Sc2Pd4Sn3 [P-3m1]; ML-DFT (r2SCAN); imaginary part of the interband dielectric function at 1.25 eV: 29
Nd$_2$RhGe$_3$ [#191]; ML-DFT (r2SCAN); imaginary part of the interband dielectric function at 1.25 eV: 20
Sr$_5$Zn$_4$Pd [#123]; ML-DFT (r2SCAN); imaginary part of the interband dielectric function at 1.25 eV: 11
ZnCu$_4$Ni$_{12}$Pd$_{10}$ [#12]; ML-DFT (r2SCAN); imaginary part of the interband dielectric function at 1.25 eV: 34
ScHf3Co8 [R3m]; ML-DFT (r2SCAN); imaginary part of the interband dielectric function at 1.25 eV: 42
Sr$_3$Au$_2$Mg$_9$ [#71]; ML-DFT (r2SCAN); imaginary part of the interband dielectric function at 1.25 eV: 23
Sc$_3$SbTe$_2$ [#71]; ML-r²SCAN+rVV10; imaginary part of the interband dielectric function at 1.25 eV: 3.8
Ca4RuCu [C2/c]; ML-DFT (r2SCAN); imaginary part of the interband dielectric function at 1.25 eV: 23
Rh$_6$IrPd [#123]; ML-DFT (r2SCAN); imaginary part of the interband dielectric function at 1.25 eV: 62
MoPtBiAs [#12]; ML-r²SCAN+rVV10; imaginary part of the interband dielectric function at 1.25 eV: 27
Ca2InCu2 [Immm]; ML-DFT (r2SCAN); imaginary part of the interband dielectric function at 1.25 eV: 30
Y4Mg3Sn [P4/mmm]; ML-DFT (r2SCAN); imaginary part of the interband dielectric function at 1.25 eV: 26
Nb$_4$Ru$_4$Ir [#139]; ML-DFT (r2SCAN); imaginary part of the interband dielectric function at 1.25 eV: 41
HfZr$_{24}$Al$_7$In$_{14}$ [#38]; ML-DFT (r2SCAN); imaginary part of the interband dielectric function at 1.25 eV: 28
Ca$_2$MgAg$_4$Sn$_3$ [#115]; ML-DFT (r2SCAN); imaginary part of the interband dielectric function at 1.25 eV: 17
HfTa$_2$Ga$_2$ [#127]; ML-DFT (r2SCAN); imaginary part of the interband dielectric function at 1.25 eV: 19
Y$_5$AgBi$_3$ [#20]; ML-DFT (r2SCAN); imaginary part of the interband dielectric function at 1.25 eV: 17
Ta6NbPdS [P4/nmm]; ML-DFT (r2SCAN); imaginary part of the interband dielectric function at 1.25 eV: 39
VCo2Ni6Mo5 [Pc]; ML-DFT (r2SCAN); imaginary part of the interband dielectric function at 1.25 eV: 54
Sc$_2$NS [#194]; ML-DFT (r2SCAN); imaginary part of the interband dielectric function at 1.25 eV: 5.5
Sr6P2Ir [P-3m1]; ML-DFT (r2SCAN); imaginary part of the interband dielectric function at 1.25 eV: 6
Pt$_2$AlSi [#31]; ML-DFT (r2SCAN); imaginary part of the interband dielectric function at 1.25 eV: 11
ScHfRu2 [P4/mmm]; ML-DFT (r2SCAN); imaginary part of the interband dielectric function at 1.25 eV: 7
Pb$_5$AsS$_4$ [#79]; ML-r²SCAN+rVV10; imaginary part of the interband dielectric function at 1.25 eV: 5.5
Y4Au2Zn5 [P2/m]; ML-DFT (r2SCAN); imaginary part of the interband dielectric function at 1.25 eV: 25
Nb$_2$GaGe [#63]; ML-DFT (r2SCAN); imaginary part of the interband dielectric function at 1.25 eV: 26
Hf$_5$Rh$_6$Al [#71]; ML-DFT (r2SCAN); imaginary part of the interband dielectric function at 1.25 eV: 24
Zr$_2$In [#139]; ML-DFT (r2SCAN); imaginary part of the interband dielectric function at 1.25 eV: 25
MgAlCr$_4$Se$_6$S$_2$ [#216]; ML-DFT (r2SCAN); imaginary part of the interband dielectric function at 1.25 eV: 1.1
Ag5TeO6 [C2/m]; ML-DFT (r2SCAN); imaginary part of the interband dielectric function at 1.25 eV: 3.1
LaRh$_4$Si$_3$ [#70]; ML-DFT (r2SCAN); imaginary part of the interband dielectric function at 1.25 eV: 25
Y$_7$GaPd$_4$Pt$_{28}$ [#12]; ML-DFT (r2SCAN); imaginary part of the interband dielectric function at 1.25 eV: 39